Surrogate-model predictions

Compound	Functional	Remark	Work of separation [J/m^2]
KBr (110) covered by Ti (0001)	estimated r2SCAN+rVV10	this method failed a lab check: a work of adhesion's change between two substrates	0.68
PtTe₂ (0001) [P3̄m1] on NiAs (101̄0) [P6₃/mmc]	estimated r2SCAN+rVV10	-	0.58
NbP (001) [I4₁md] on KNdTe₂ (101̄4) [R3̄m]	estimated r2SCAN+rVV10	this method failed a lab check: work of separation	1.51
Ccce AuSn4(110) on Im-3m Nb(110)	estimated r2SCAN+rVV10	-	2.81
Si₃N₄ (0001) [P6₃/m] on ZnS (111)B [F4̄3m]	estimated r2SCAN+rVV10	-	1.85
Si-terminated V₃Si (111) covered by Ce (111)	estimated r2SCAN+rVV10	this method has passed no lab check, and failed one on pairs that react	3.17
Hf₅Si₃ (101̄1) [P6₃/mcm] on YScO₃ (001) [Pnma]	estimated r2SCAN+rVV10	this method failed a lab check: work of separation	1.75
Co₂MnGe (111) [Fm3̄m] on Cs₂SnCl₆ (110) [Fm3̄m]	estimated r2SCAN+rVV10	this method failed a lab check: work of separation	1.11
MnF₂ (100) [P4₂/mnm] on SnO₂ (100) [P4₂/mnm]	estimated r2SCAN+rVV10	-	2.1
K₃AuO (110) [Pm3̄m] on Sr₃BiN (110) [Pm3̄m]	estimated r2SCAN+rVV10	-	1.41
Pt₃Si (101̄) [C2/m] on IrO₂ (100) [P4₂/mnm]	estimated r2SCAN+rVV10	-	2.59
RbLuO₂ (101̄4) [R3̄m] on LaRhO₃ (001) [Pnma]	estimated r2SCAN+rVV10	-	0.92
Al(111) on W2C(111) (ζ-Fe2N structure)	estimated r2SCAN+rVV10	this method has passed no lab check, and failed one on pairs that react	3.24
Dy (101̄0) [P6₃/mmc] on TaO₂ (110) [P4₂/mnm]	estimated r2SCAN+rVV10	-	3.21
VC (001) covered by Ca (111)	estimated r2SCAN+rVV10	this method has passed no lab check, and failed one on pairs that react	1.95
CoPt (101) [P4/mmm] on PdSb₂ (111) [Pa3̄]	estimated r2SCAN+rVV10	-	2.48